ML estimates.

Crystal	Symmetry	Method	Formation energy with SOC [eV per atom]
trigonal RhFeTaO6	P312	ML-r²SCAN+U	-1.95
orthorhombic ScHfAu4Zn2	Amm2	ML-DFT-r2SCAN	-0.57